Surrogate-model predictions

## orthorhombic Pd3Te2(010)/cubic Si(110) stack
ML-predicted r2SCAN+rVV10 results
remark: this method failed a lab check: work of separation
work of separation: 2.09 J/m²

## hexagonal YB2(10-11)/cubic Laves phase LuIr2(110) stack
ML-predicted r2SCAN+rVV10 results
work of separation: 3.5 J/m²

## hexagonal Ta2GaC(0001)/cubic GaP(110) stack
ML-predicted r2SCAN+rVV10 results
remark: this method failed a lab check: work of separation
work of separation: 3.3 J/m²

## P63/mmc MnAs(10-10) on P6/mmm YGa2(10-11)
ML-predicted r2SCAN+rVV10 results
work of separation: 1.62 J/m²

## P-Ti3AlC(100)/tetragonal Ta2Si(101) stack
ML-predicted r2SCAN+rVV10 results
work of separation: 4.19 J/m²

## monoclinic TaSe3(10-2)/monoclinic TaS3(10-2) stack
ML-predicted r2SCAN+rVV10 results
work of separation: 0.37 J/m²

## rhombohedral AlF3(01-12)/tetragonal PtS(101) stack
ML-predicted r2SCAN+rVV10 results
work of separation: 0.38 J/m²

## Ir(001)/LaPO4(010)
ML-predicted r2SCAN+rVV10 results
remark: this method failed a lab check: a work of adhesion's change between two substrates
work of separation: 0.86 J/m²

## cubic V3Si(111)/orthorhombic Ca3SiO(110) stack
ML-predicted r2SCAN+rVV10 results
remark: this method failed a lab check: work of separation
work of separation: 1.88 J/m²

## Pm-3m TiIr3(110) on Imma Ca3GeO(121)
ML-predicted r2SCAN+rVV10 results
remark: this method failed a lab check: work of separation
work of separation: 2.63 J/m²

## hexagonal MoC(11-20)/orthorhombic Sr2Si(001) stack
ML-predicted r2SCAN+rVV10 results
remark: this method failed a lab check: work of separation
work of separation: 2.01 J/m²

## Ca(111)/Mo-terminated SrMoO3(001)
ML-predicted r2SCAN+rVV10 results
remark: this method has passed no lab check, and failed one on pairs that react
work of separation: 2.15 J/m²

## Au(111)/TiAl-terminated Ti3AlN(001)
ML-predicted r2SCAN+rVV10 results
remark: this method has passed no lab check, and failed one on pairs that react
work of separation: 2.97 J/m²

## P63/mmc Ti(10-10) on I-42d AgGaS2(101)
ML-predicted r2SCAN+rVV10 results
remark: this method failed a lab check: work of separation
work of separation: 3.38 J/m²

## Pm-3m LaSn3(110) on Pnma Co2Si(100)
ML-predicted r2SCAN+rVV10 results
work of separation: 3.09 J/m²

## monoclinic Nb2Se(001)/half-Heusler YPtSb(110) stack
ML-predicted r2SCAN+rVV10 results
remark: this method failed a lab check: work of separation
work of separation: 1.29 J/m²

## orthorhombic SrZrO3(010)/tetragonal AgLaOS(102) stack
ML-predicted r2SCAN+rVV10 results
work of separation: 1.45 J/m²

## 3C-Ag(100)/orthorhombic CsPbBr3(010) stack
ML-predicted r2SCAN+rVV10 results
remark: this method failed a lab check: work of separation
work of separation: 0.66 J/m²

## Sb(0001)/HfGeO4(112)
ML-predicted r2SCAN+rVV10 results
remark: this method failed a lab check: a work of adhesion's change between two substrates
work of separation: 0.42 J/m²

## orthorhombic TiSi(001)/β-Ta2N(11-2-1) stack
ML-predicted r2SCAN+rVV10 results
work of separation: 3.35 J/m²

## cubic ZnSe(100)/normal spinel MgIn2S4(100) stack
ML-predicted r2SCAN+rVV10 results
work of separation: 1.37 J/m²

## cubic RuAl(100)/orthorhombic Sr3As4(010) stack
ML-predicted r2SCAN+rVV10 results
remark: this method failed a lab check: work of separation
work of separation: 3.57 J/m²

## hexagonal close-packed Lu(10-10)/cubic BaSe(100) stack
ML-predicted r2SCAN+rVV10 results
remark: this method failed a lab check: work of separation
work of separation: 0.9 J/m²

## orthorhombic CaAg(111)/CsCl-type YAg(110) stack
ML-predicted r2SCAN+rVV10 results
work of separation: 1.6 J/m²

## orthorhombic Ge2ON2(110)/rhombohedral BiAlO3(11-20) stack
ML-predicted r2SCAN+rVV10 results
work of separation: 2.13 J/m²

## trigonal IrGe4(10-11)/orthorhombic RuSb2(010) stack
ML-predicted r2SCAN+rVV10 results
remark: this method failed a lab check: work of separation
work of separation: 1.72 J/m²

## trigonal PtSe2(0001)/orthorhombic SrSn(010) stack
ML-predicted r2SCAN+rVV10 results
work of separation: 0.97 J/m²

## rhombohedral CaCN2(01-12)/tetragonal NiSi3P4(102) stack
ML-predicted r2SCAN+rVV10 results
work of separation: 1 J/m²

## tetragonal Co2B(110)/t-HfO2(001) stack
ML-predicted r2SCAN+rVV10 results
remark: this method failed a lab check: work of separation
work of separation: 2.2 J/m²

## P63/mcm Mn5Ge3(10-10) on Pa-3 CuS2(110)
ML-predicted r2SCAN+rVV10 results
work of separation: 2.2 J/m²

## P-6m2 MoP(10-10) on P4/mcc NbTe4(111)
ML-predicted r2SCAN+rVV10 results
work of separation: 0.91 J/m²

## cubic CsPbF3(110)/tetragonal Na2HgO2(001) stack
ML-predicted r2SCAN+rVV10 results
work of separation: 0.28 J/m²